Estimates, from a fitted model

For each compound: ML-estimated specific resistance [μΩ cm]; ML-estimated highest zone-centre phonon frequency [meV]; ML-estimated atomic volume [Å³ per atom]; ML-estimated Youngs modulus [GPa]; ML-estimated total thermal conductivity [W/(m K)]
Nb2Si, 46.6, 52.4, 16.3, 295, 28
Ho$_3$Pt, 193, 19.4, 26, 53, 1.9
DyNi2B2Rh, 37.6, 78.7, 11.8, 248, 24
GeAg$_2$As$_2$ (I4/mmm, #139), 67, 31.9, 20, 60, 9
PbGdSe, 120, 20.6, 27, 65, 7.3
GaFe5, 29.9, 36.5, 12.1, 188, 30
Ni0.777Fe0.333Te, 86, 30.1, 19.2, 73, 11
Nb$_4$AlIr$_{1.2}$C$_{1.8}$, 73, 77.4, 14.1, 283, 16
Fe3IrN, 128, 70.5, 11.3, 235, 10
Os$_4$CeB$_{12}$, 85, 123, 9.6, 410, 18
DyOs2Ni2, 62, 35.6, 15.5, 184, 16
NaOs$_2$O$_6$, 262, 94.4, 12.4, 187, 5.9
Ni$_2$CaP$_4$, 139, 53.3, 15.8, 148, 9
Hf$_3$C, 74, 72.8, 17.8, 185, 17
PtP, 52, 55.4, 15.7, 157, 20
Al$_9$Co$_2$La, 20.1, 49.4, 17.1, 165, 40
SnPt$_2$, 20.4, 24.1, 17.9, 138, 38
magnesium titanium nickel germanide MgTiNi3Ge3, 90, 43.1, 14.3, 162, 11
NiReCr, 45.4, 36.8, 12.6, 328, 23
YbCo4As2, 174, 38.6, 13.8, 156, 3.1
Ta$_{0.74}$Mo$_{0.26}$, 16.4, 26.4, 17.4, 197, 50
SbIr, 32.8, 26.1, 18.9, 180, 28
Fe$_{21}$Ga$_{11}$Pr, 137, 38.5, 13.5, 163, 8
Al$_2$Ni$_{0.5}$Pt$_{0.5}$, 12.2, 40.9, 16.2, 128, 68
Ni$_3$Zn, 12.9, 34.7, 11.5, 182, 63
Au$_4$Ga (P2$_1$3, #198), 28.2, 20.9, 16.8, 61, 26
V$_6$ScGe$_6$, 117, 45.2, 14.8, 256, 5.3
Co0.96Zn0.04N1.007, 54, 80.3, 9.6, 157, 28
GaZn, 10.2, 25.0, 16.9, 83, 74
NbSb$_2$Sc$_6$, 129, 33.3, 23, 112, 5.2
Lu$_{0.1}$Ag$_{0.9}$, 7.7, 20.7, 17.9, 83, 100
Gd3Rh5, 58, 27.2, 18.2, 117, 15